Rb4UO5 (I4/m) was studied in ML-r²SCAN+rVV10, where its shear modulus equals 22.6 GPa.

Within ML-r²SCAN+rVV10 with HSE06 band edges, TmIn₃(111) on perovskite CaSnO₃(001) (remark: this method failed a lab check; 4f levels left out) is found to have a barrier height ΦBn of 0.29 eV.

Within ML-DFT (r2SCAN), crystalline Hf₃MoC₄/a-HfO₂, with 2 interfacial O atoms per nm² (remark: a learned potential made the glass; this method failed a lab check) is found to have an eWF of 4.80 eV.

Within ML-DFT (r2SCAN), rhombohedral Zr₂BeAl₃(022̄1) (R3̄m, #166) is found to have a γ_surf of 1.96 J m-2.

amorphous S-Ge-Te (16 at.% Ge and 11 at.% Te, balance S) was studied in ML-r²SCAN+rVV10 (remark: a learned potential made the glass), where its ρ equals 2.86 g cm⁻³.

Within ML-r²SCAN+rVV10, amorphous N-Y (41 at.% Y, balance N, density 2.384 g/cm³) (remark: a learned potential made the glass) is found to have a Young's modulus of 128 GPa.

Within ML-DFT (r2SCAN), Zr3V6Ni17Pt6 (R3) is found to have a shear modulus of 85 GPa.

the Sn(100)/Al-terminated V₂AlC(0001) (211 MAX type) interface was studied in ML-r²SCAN+rVV10 (remark: this method failed a lab check), where its work of separation equals 1.57 J m-2.

Within ML-hybrid DFT (HSE06), monoclinic Ca₂YAgS₄ (P2/m, #10) is found to have an estimated VBM–CBM gap of 2.20 eV.

Within ML-r²SCAN+rVV10 with HSE06 band edges, the Al₃Sc(111)/Sc₂Si₂O₇(110) (thortveitite type) interface is found to have a barrier height ΦBn of 1.51 eV.

triclinic LaSe₂S (P1̄, #2) was studied in ML-hybrid DFT (HSE06), where its estimated VBM–CBM gap equals 1.50 eV.

GaAsP (P fraction 0.25)/AlAsP (P fraction 0.6875) on a (001) GaAs substrate was studied in ML-HSE06 + spin-orbit coupling (remark: this method failed a lab check), where its ΔEc (second layer relative to the first layer) equals -0.35 eV.